Output of a DFT surrogate for possibly hypothetical materials (not first-principles results)

compound & space group & theory & result \\
\hline
Ca5Al3Cu10Pt4 & Pc & ML-DFT-r2SCAN & reflectance (450 nm) 52.2 % \\
HfSc$_{2}$NiRh$_{2}$In$_{3}$ & Amm2 & ML-DFT-r2SCAN & transverse sound speed 2.14 km/s \\
Zr2Ge & I4/mmm & ML-DFT-r2SCAN & vibrational free energy (600 K) -154 meV/atom \\
Sc$_{4}$Sb$_{3}$(1 0 0) surface & I$\bar{4}$3d & ML-DFT-r2SCAN & tensile surface stress averaged over directions 0.57 N/m \\
Sc$_{2}$Al$_{8}$ZnCo$_{4}$Pt & Cmmm & ML-DFT-r2SCAN & least unscreened plasma energy over polarisations 2.37 eV \\
La$_{8}$Si$_{24}$Pt$_{5}$Rh$_{7}$ & I4mm & ML-DFT-r2SCAN & wavelength (dip in reflectance) 574 nm \\
Tl2MoF6 & I4/mmm & ML-r²SCAN+U+rVV10 & gap slope with pressure -30 meV/GPa \\
Cs$_{2}$Cu$_{2}$Ge$_{4}$O$_{11}$ & P$\bar{1}$ & ML-DFT-r2SCAN & vibrational free energy (50 K) 65.6 meV/atom \\